According to ML-hybrid DFT (HSE06), MnGaTaO6 in P42nm has a predicted energy band gap of 2.66 eV.
At the ML-r²SCAN with HSE06's shift level, amorphous Nb58Si26Zr16 oxide (remark: a learned potential made the glass; this method failed a lab check) shows a predicted Tauc gap energy E$_T$ of 4.37 eV.